Surrogate-model predictions

| Formula | Space group | System | Method | Remark | Result |
|---|---|---|---|---|---|
| alpha-Al2O3 | R-3c | Be interstitial paired with a Cu interstitial | ML-predicted HSE06 | shallow levels aren't counted | (3+/4+) defect level above the top of the valence band 2.02 eV |
| monoclinic ZrO2 | - | Ba substituting for Zr paired with Si substituting for O | ML-HSE06 | shallow levels aren't counted | (2+/4+) defect level above the top of the valence band 2.66 eV |
| monoclinic HfO2 | P21/c | I on O's site next to Mn on Hf's site | ML-estimated HSE06 | shallow levels aren't counted | (+/2+) defect level above the top of the valence band 1.35 eV |
| 4H-SiC | P63mc | Ge on C's site next to S on Si's site | ML-estimated HSE06 | shallow levels aren't counted | (0/+) defect level above the top of the valence band 2.25 eV |